| compound | symmetry | functional | remark | result |
|---|---|---|---|---|
| non-crystalline HZO (Hf:Zr = 96:4) | - | ML-r²SCAN+rVV10 | a learned potential made the glass | Young's modulus E 152 GPa |
| orthorhombic Ca₃Ga₂In₉ | Immm | ML-DFT (r2SCAN) | - | Drude plasma frequency 4.69 eV |